Q: What does an ML model of a dielectric-dependent hybrid with spin–orbit coupling give for β-Al0.25In0.25Ga1.5O3/β-Al0.75In0.5Ga0.75O3 on β-In0.25Ga1.75O3(010) (remark: this method failed a lab check)?
A: The hole barrier from the first layer into the second is 0.0 eV.

Q: What does ML-HSE06 with spin–orbit coupling give for the interface of Al0.9375Ga0.0625As0.625P0.375 with Al0.3125In0.6875P, (001) orientation, at the in-plane lattice constant of GaAs (remark: this method failed a lab check)?
A: The hole barrier from the first layer into the second is -0.1 eV.